Surrogate-model predictions

With ML-HSE06, we obtain for a pair made of substitutional silicon on the yttrium site and interstitial lithium (Si_Y–Li_i) in bixbyite Y2O3 a pair binding energy for Si_Y[−] + Li_i[−] → (Si_Y–Li_i)[2−] (> 0 is attractive) of 1.58 eV.